| formula | space group | functional | result |
|---|---|---|---|
| GaIn₄Cl₂F₉ | C2/c | ML-r2SCAN+rVV10 | CBM effective mass 0.74 m_0 |
| BiCaKF₆ | P6̄ | ML-DFT (r2SCAN) | ε_elec from r2SCAN 2.68 |